Machine-learning estimates, not calculations

Formula; Functional; Remark; Result
orthorhombic Y3Ge4(001) on top of hexagonal MoN(10-11); estimated r²SCAN+rVV10; -; work per unit area to separate the interface into two free surfaces 3.1 J/m²
orthorhombic Nb3B4(001) on top of orthorhombic SrZnO2(101); estimated r²SCAN+rVV10; this method failed a lab check: work of separation; work per unit area to separate the interface into two free surfaces 2.7 J/m²
cubic HoHg(111) on top of orthorhombic Cu3Al(100); estimated r²SCAN+rVV10; -; work per unit area to separate the interface into two free surfaces 2.5 J/m²
cubic Ba2MgWO6(100) on top of cubic MgO(100); estimated r²SCAN+rVV10; -; work per unit area to separate the interface into two free surfaces 2.3 J/m²
hexagonal ScB2(10-11) on top of hexagonal BaAgP(0001); estimated r²SCAN+rVV10; this method failed a lab check: work of separation; work per unit area to separate the interface into two free surfaces 0.8 J/m²
Fd-3m MgCu2(111) on P6/mmm YB2(10-11); estimated r²SCAN+rVV10; -; work per unit area to separate the interface into two free surfaces 2.9 J/m²
trigonal HfTe2(0001) on top of cubic AuZn(111); estimated r²SCAN+rVV10; -; work per unit area to separate the interface into two free surfaces 0.7 J/m²
tetragonal Ti4O5(100) on top of rhombohedral PtCoO2(11-20); estimated r²SCAN+rVV10; -; work per unit area to separate the interface into two free surfaces 3 J/m²
Cd(0001)/MgB-terminated MgB2(10−14) (aluminium diboride type) interface; estimated r²SCAN+rVV10; this method has passed no lab check, and failed one on pairs that react; reversible work per unit area to separate the interface into two free surfaces 1.4 J/m²
cubic LuPd(110) on top of orthorhombic MoP2(010); estimated r²SCAN+rVV10; -; work per unit area to separate the interface into two free surfaces 2.3 J/m²
Pm-3m Cu3Au(110) on Ama2 Sr2SnS4(100); estimated r²SCAN+rVV10; this method failed a lab check: work of separation; work per unit area to separate the interface into two free surfaces 1.1 J/m²
cubic Mo(100) on top of hexagonal Ru2B3(10-10); estimated r²SCAN+rVV10; -; work per unit area to separate the interface into two free surfaces 5.2 J/m²
hexagonal CuAlO2(11-20) on top of cubic K2Te(111); estimated r²SCAN+rVV10; -; work per unit area to separate the interface into two free surfaces 0.5 J/m²
Fddd SrN6(001) on Pnma Li3PO4(101); estimated r²SCAN+rVV10; -; work per unit area to separate the interface into two free surfaces 0.8 J/m²
cubic TbHg(111) on top of cubic Si(111); estimated r²SCAN+rVV10; this method failed a lab check: work of separation; work per unit area to separate the interface into two free surfaces 2.8 J/m²
tetragonal MoB(001) on top of tetragonal BaS3(001); estimated r²SCAN+rVV10; this method failed a lab check: work of separation; work per unit area to separate the interface into two free surfaces 1.5 J/m²